Surrogate-model predictions

| Formula | Theory | Work of separation per unit area [J/m²] |
|---|---|---|
| film of ScSe (100) (Fm-3m) on ZrIr3 (110) (Pm-3m) | ML-predicted r2SCAN+rVV10 | 3.55 |